| crystal | functional | remark | density [g/cm3] |
|---|---|---|---|
| non-crystalline Y18.7Si11.9Ba8.1Hf3.8O36.7N20.7 | ML-r2SCAN+rVV10 | a learned potential made the glass | 5.12 |
| non-crystalline silicon boron barium titanium oxide (Si0.49B0.24Ba0.16Ti0.11O1.72) | ML-r2SCAN+rVV10 | a learned potential made the glass | 2.98 |
| amorphous In76Mo24 oxide | ML-r2SCAN+rVV10 | a learned potential made the glass | 6.64 |
| non-crystalline ITZO (Sn:Zn:In = 51:26:23) | ML-r2SCAN+rVV10 | a learned potential made the glass | 6.50 |
| amorphous Fe54P26Si20 | ML-r2SCAN | a learned potential made the glass | 6.15 |
| amorphous Ge21Y4Se41S34 | ML-r2SCAN+rVV10 | a learned potential made the glass | 3.52 |
| amorphous Si63La19Mg9K9 oxide | ML-r2SCAN+rVV10 | a learned potential made the glass | 3.32 |
| non-crystalline yttrium phosphorus potassium oxide (Y0.57P0.26K0.17O1.59) | ML-r2SCAN+rVV10 | a learned potential made the glass | 4.22 |
| amorphous Ge60Ti32Zr8 oxide | ML-r2SCAN+rVV10 | a learned potential made the glass | 3.92 |
| non-crystalline N-Zr (42 at.% Zr, balance N) | ML-r2SCAN | a learned potential made the glass | 5.65 |
| non-crystalline titanium lanthanum germanium oxide (Ti0.46La0.3Ge0.24O1.85) | ML-r2SCAN+rVV10 | a learned potential made the glass | 4.86 |
| non-crystalline Ge-Se-Te-Ti (29 at.% Se, 22 at.% Te and 10 at.% Ti, balance Ge) | ML-r2SCAN+rVV10 | a learned potential made the glass | 4.97 |
| non-crystalline aluminum hafnium lutetium oxide (Al0.51Hf0.3Lu0.19O1.65) | ML-r2SCAN+rVV10 | a learned potential made the glass | 6.66 |
| non-crystalline indium strontium oxide (In0.67Sr0.33O1.335) | ML-r2SCAN+rVV10 | a learned potential made the glass | 5.99 |
| amorphous La68Hf21Al11 oxide | ML-r2SCAN+rVV10 | a learned potential made the glass | 6.63 |
| non-crystalline Sb-Te-Se-Ge (11 at.% Te, 9 at.% Se and 8 at.% Ge, balance Sb) | ML-r2SCAN+rVV10 | a learned potential made the glass | 5.98 |
| amorphous Ti68B28Co4 | ML-r2SCAN | a learned potential made the glass | 4.68 |
| amorphous Ge29Te12Se59 | ML-r2SCAN+rVV10 | a learned potential made the glass | 4.36 |
| non-crystalline zirconium silicon magnesium oxide (Zr0.75Si0.18Mg0.07O1.93) | ML-r2SCAN+rVV10 | a learned potential made the glass | 4.83 |
| non-crystalline Sb-Se-Te (46 at.% Se and 6 at.% Te, balance Sb) | ML-r2SCAN+rVV10 | a learned potential made the glass | 5.44 |
| amorphous Ge29As26Sn3Se42 | ML-r2SCAN+rVV10 | a learned potential made the glass | 4.69 |
| non-crystalline boron aluminum titanium oxide (B0.51Al0.31Ti0.18O1.59) | ML-r2SCAN+rVV10 | a learned potential made the glass | 2.63 |
| non-crystalline Se-As-Ge (8 at.% As and 4 at.% Ge, balance Se) | ML-r2SCAN+rVV10 | a learned potential made the glass | 4.23 |
| amorphous Ti36Nb32Si32 oxide | ML-r2SCAN+rVV10 | a learned potential made the glass | 3.46 |